Learned estimates of DFT results for possibly hypothetical materials (not simulated directly)

When In₈Pd₅Ru₃Pt₁₂ (P4/mmm) is calculated with ML-DFT (r2SCAN), the ω_p is 3.24 eV.
We ran ML-DFT (r2SCAN) on Sm4Fe3N6 (C2/m) and found that its ω_p is 1.21 eV.
When Sr₂Pd₅Sb₃ (Ibam) is calculated with ML-DFT (r2SCAN), the ω_p is 2.84 eV.
We ran ML-DFT (r2SCAN) on Mg₃ZrZn₄ (P4/mmm) and found that its ω_p is 4.91 eV.
When Sr₃Au₂In₉ (Immm) is calculated with ML-DFT (r2SCAN), the ω_p is 3.83 eV.
When NpCr2Ga2Co2Pt2 (P4/nmm) is calculated with ML-DFT (r2SCAN), the ω_p is 2.56 eV.
We ran ML-DFT (r2SCAN) on Rh₂CdZn (Fm-3m) and found that its ω_p is 6.57 eV.
When Y₄Au₅Cu (C2/m) is calculated with ML-DFT (r2SCAN), the ω_p is 3.66 eV.
We ran ML-DFT (r2SCAN) on Ca2LaBi9 (R-3m) and found that its ω_p is 4.11 eV.
We ran ML-DFT (r2SCAN) on BaAuZn₂Cu (Imm2) and found that its ω_p is 4.83 eV.
When Th₅Zn₃B (P6₃/mcm) is calculated with ML-DFT (r2SCAN), the ω_p is 2.79 eV.
When ScTiRu2 (P4/mmm) is calculated with ML-DFT (r2SCAN), the ω_p is 6.10 eV.
When Ge₃As₂Te₆ (C2/m) is calculated with ML-r2SCAN, from the Fermi surface, the ⟨ħω_p⟩ is 1.63 eV.
We ran ML-DFT (r2SCAN) on GaMnCuC (P4/nmm) and found that its ω_p is 3.54 eV.
We ran ML-DFT (r2SCAN) on Y₄HfGa₁₃FePt (F-43m) and found that its ω_p is 2.56 eV.
We ran ML-DFT (r2SCAN) on Cu₃Ru₂Au (Pnma) and found that its ω_p is 3.85 eV.